Surrogate-model predictions

Formula; Theory; Remark; Work of separation [J m-2]
Pnma ZrGe (001)/Cmcm ZrTe₅ (010); ML-predicted r²SCAN+rVV10; -; 1
C2/m Ni₃Sn₄ (100)/I4/mcm AgAuF₄ (110); ML-predicted r²SCAN+rVV10; this method failed a lab check: work of separation; 1.6